Q: What does ML-r2SCAN+U give for orthorhombic Ca3NiO4 [No. 26]?
A: The shear modulus is 65 GPa.

Q: What does ML-r2SCAN+rVV10 with HSE06 band edges give for the delafossite PtCoO2(01-12)/rhombohedral KLuS2(10-14) contact, fit 2 (remark: this method failed a lab check)?
A: The barrier height ΦBn is 1.81 eV.

Task: estimate the ML-HSE06+SOC result for In0.4375Al0.125Ga0.4375P/In0.0625Al0.1875Ga0.75As0.75P0.25 on InP(001) (remark: this method failed a lab check).
Answer: conduction band discontinuity ΔEc (positive if higher in In0.0625Al0.1875Ga0.75As0.75P0.25) -0.15 eV

Q: What does ML-HSE06+SOC give for InAs/In0.3125Al0.6875As0.25Sb0.75 on AlSb(001) (remark: this method failed a lab check)?
A: The valence band discontinuity ΔEv (positive if higher in InAs) is -0.18 eV.

Q: What does ML-r2SCAN+rVV10 with HSE06 band edges give for the orthorhombic CaAg(010)/orthorhombic TcP3(100) contact (remark: this method failed a lab check)?
A: The barrier height ΦBn is 0.37 eV.

Task: estimate the ML-DD-RSH-CAM result for Al on Si's site in Mg2Si2As3P [C2] (remark: further charges may be stable).
Answer: (0/-1) acceptor level above the valence band 0.08 eV

Q: What does ML-DFT-r2SCAN give for tetragonal Na2Sr3Tl2Pt3Se8 [No. 82]?
A: The optical dielectric constant calculated with r2SCAN is 9.8.

Task: estimate the ML-r2SCAN+rVV10 with HSE06 band edges result for monolayer SnS2 contacted by Mo(110) (remark: this method failed a lab check).
Answer: barrier height ΦBn 0.98 eV

Q: What does ML-DFT-r2SCAN give for tetragonal Nb3Zn [No. 86]?
A: The E_form is -0.01 eV atom⁻¹.

Q: What does ML-r2SCAN+rVV10 with HSE06 band edges give for CuAu(101) on HfSiO4(100) (zircon structure)?
A: The barrier height ΦBn is 2.86 eV.

Q: What does ML-r2SCAN+rVV10 give for the (110) face of monoclinic LaAgTeSe [No. 14]?
A: The E_vac − E_VBM is 5.04 eV.

Q: What does ML-DFT-r2SCAN give for a dilute Si solute in Ge [I4/mmm]?
A: The solution enthalpy referenced to the pure solute element is 0.43 eV.

Q: What does an ML model of a dielectric-dependent hybrid+SOC give for β-Al0.75In0.25GaO3/β-Al0.75Ga1.25O3 grown on β-Al1.25Ga0.75O3(−201) (remark: this method failed a lab check)?
A: The conduction band discontinuity ΔEc (positive if higher in β-Al0.75Ga1.25O3) is 0.16 eV.

Task: estimate the ML-r2SCAN+rVV10 result for a neutral Te vacancy in Ag2BeGeTe4 [I-4] (Te-rich).
Answer: defect formation energy 1.79 eV

Q: What does ML-DFT-r2SCAN give for a TiPt8 contact to AlGaN2(10-10)?
A: The interface energy is 1.32 J m-2.

Q: What does ML-r2SCAN+rVV10 give for the (001) surface of Y3AlSe2 [Immm]?
A: The vacuum work function is 3.28 eV.

Q: What does ML-r2SCAN+rVV10 give for orthorhombic AlSeI [No. 29]?
A: The electron effective mass m* is 0.63 m_0.

Q: What does ML-r2SCAN+rVV10 give for amorphous lanthanum hafnium silicon yttrium oxide (La0.38Hf0.35Si0.2Y0.07O1.775) (remark: a learned potential made the glass)?
A: The formation energy per atom (E_form) is -3.63 eV atom⁻¹.

Q: What does ML-DFT-r2SCAN give for crystalline Nb3AlN4/a-HfO2, interfacial oxygen 2 nm⁻² (remark: a learned potential made the glass)?
A: The unrelaxed interfacial separation energy per unit area is 3.98 J m-2.

Task: estimate the ML-DFT-r2SCAN result for TaMo2SnB4 [Pmmm].
Answer: E_form -0.38 eV atom⁻¹

Task: estimate the ML-DFT-r2SCAN result for the (001) face of o-lithium manganese(III) oxide.
Answer: E_vac − E_VBM 4.03 eV

Q: What does ML-r2SCAN+rVV10 with HSE06 band edges give for the orthorhombic PtGe(101)/orthorhombic RuGa2(001) contact (remark: this method failed a lab check)?
A: The barrier height ΦBn is 0.79 eV.

Q: What does ML-HSE06+SOC give for GaSb/In0.625Ga0.375As0.875Sb0.125 grown on InP(001) (remark: this method failed a lab check)?
A: The conduction band discontinuity ΔEc (positive if higher in In0.625Ga0.375As0.875Sb0.125) is -0.93 eV.

Q: What does ML-DFT-r2SCAN give for crystalline Zn/a-Al2O3 (remark: a learned potential made the glass)?
A: The unrelaxed interfacial separation energy per unit area is 0.62 J m-2.